Machine-learning estimates, not calculations

1. W₂B(211) on BaTe₃(001): ML-r2SCAN+rVV10 (remark: this method failed a lab check: work of separation) work per unit area to separate the interface into two free surfaces 2.24 J/m2
2. P4mm BaTiO3(110) on Fm-3m NaCl(100): ML-r2SCAN+rVV10 work per unit area to separate the interface into two free surfaces 0.51 J/m2
3. VTc(110) on BeS(110): ML-r2SCAN+rVV10 (remark: this method failed a lab check: work of separation) work per unit area to separate the interface into two free surfaces 1.77 J/m2
4. YIr₂(110) on PrMg₂(111): ML-r2SCAN+rVV10 work per unit area to separate the interface into two free surfaces 3.5 J/m2
5. Fm-3m YPo(100) on P63/m PrBr3(11-20): ML-r2SCAN+rVV10 (remark: this method failed a lab check: work of separation) work per unit area to separate the interface into two free surfaces 0.49 J/m2
6. delafossite-structured PtCoO₂(01−12)–Mg(0001) interface: ML-r2SCAN+rVV10 (remark: this method has passed no lab check, and failed one on pairs that react) reversible work per unit area to separate the interface into two free surfaces 2.65 J/m2
7. rock salt-structured ScN(001)–Sc(0001) interface: ML-r2SCAN+rVV10 (remark: this method failed its lab check) reversible work per unit area to separate the interface into two free surfaces 1.96 J/m2
8. NiSb(10-10) on MoSi₂(001): ML-r2SCAN+rVV10 work per unit area to separate the interface into two free surfaces 1.4 J/m2
9. CuAl₂(110) on MnPt(001): ML-r2SCAN+rVV10 work per unit area to separate the interface into two free surfaces 3.56 J/m2
10. LiTl(110) on ZrTe(11-20): ML-r2SCAN+rVV10 work per unit area to separate the interface into two free surfaces 1.1 J/m2
11. P63/mmc Ti2AlC(0001) on P-3m1 MgO2H2(0001): ML-r2SCAN+rVV10 (remark: this method failed a lab check: work of separation) work per unit area to separate the interface into two free surfaces 0.94 J/m2
12. Nb(100) on 4H SiC(10-10): ML-r2SCAN+rVV10 (remark: this method failed a lab check: work of separation) work per unit area to separate the interface into two free surfaces 3.64 J/m2
13. InF₃(0001) on AlAsO₄(0001): ML-r2SCAN+rVV10 work per unit area to separate the interface into two free surfaces 1.29 J/m2
14. P63/mmc Cr2AlC(0001) on Fd-3m LiGa(110): ML-r2SCAN+rVV10 work per unit area to separate the interface into two free surfaces 3.22 J/m2
15. Ti(0001) on SrAs(10-10): ML-r2SCAN+rVV10 (remark: this method failed a lab check: work of separation) work per unit area to separate the interface into two free surfaces 2.28 J/m2
16. Zr₅Ge₃(10-10) on Cs₂HgO₂(110): ML-r2SCAN+rVV10 (remark: this method failed a lab check: work of separation) work per unit area to separate the interface into two free surfaces 2.44 J/m2
17. trigonal GeO₂(10-11) on MgWO₄(110): ML-r2SCAN+rVV10 work per unit area to separate the interface into two free surfaces 1.41 J/m2
18. orthorhombic perovskite-structured NaTaO₃(010)–Al(111) interface: ML-r2SCAN+rVV10 (remark: this method failed a lab check: a work of adhesion's change between two substrates) reversible work per unit area to separate the interface into two free surfaces 0.73 J/m2
19. Pt₂Si₃(10-10) on Co₂FeAl(110): ML-r2SCAN+rVV10 work per unit area to separate the interface into two free surfaces 3.25 J/m2
20. hexagonal Co(10-10) on BaAgSb(10-10): ML-r2SCAN+rVV10 (remark: this method failed a lab check: work of separation) work per unit area to separate the interface into two free surfaces 1.49 J/m2
21. P63/mmc Hf(10-10) on R-3m RbSmS2(10-11): ML-r2SCAN+rVV10 (remark: this method failed a lab check: work of separation) work per unit area to separate the interface into two free surfaces 1.71 J/m2
22. CuSe₂(010) on Al(100): ML-r2SCAN+rVV10 work per unit area to separate the interface into two free surfaces 1.56 J/m2
23. NiAl(110) on TiIr₃(110): ML-r2SCAN+rVV10 work per unit area to separate the interface into two free surfaces 4.84 J/m2
24. ThP(100) on CsPbF₃(100): ML-r2SCAN+rVV10 (remark: this method failed a lab check: work of separation) work per unit area to separate the interface into two free surfaces 1 J/m2
25. delafossite-structured PdCoO₂(01−12)–Cu₃Au(111) interface: ML-r2SCAN+rVV10 (remark: this method has passed no lab check, and failed one on pairs that react) reversible work per unit area to separate the interface into two free surfaces 1.95 J/m2
26. HfO₂(001) (baddeleyite type)–TiAl(101) interface: ML-r2SCAN+rVV10 (remark: this method failed a lab check: a work of adhesion's change between two substrates) reversible work per unit area to separate the interface into two free surfaces 1.96 J/m2
27. P4/mmm MnGa(001) on I4/mcm W2B(211): ML-r2SCAN+rVV10 work per unit area to separate the interface into two free surfaces 4.64 J/m2
28. LiZn(100) on Ge(100): ML-r2SCAN+rVV10 (remark: this method failed a lab check: work of separation) work per unit area to separate the interface into two free surfaces 1.81 J/m2
29. LaMg₂(100) on TiO₂(100) [P4₂/mnm]: ML-r2SCAN+rVV10 (remark: this method failed a lab check: work of separation) work per unit area to separate the interface into two free surfaces 2.43 J/m2
30. ZrSi(001) on 1T'-MoTe₂(001): ML-r2SCAN+rVV10 work per unit area to separate the interface into two free surfaces 0.98 J/m2
31. TaS₃(10-2) on InSb(100): ML-r2SCAN+rVV10 (remark: this method failed a lab check: work of separation) work per unit area to separate the interface into two free surfaces 0.39 J/m2
32. RuB₂(100) on CaMg₂Sb₂(0001): ML-r2SCAN+rVV10 (remark: this method failed a lab check: work of separation) work per unit area to separate the interface into two free surfaces 1.7 J/m2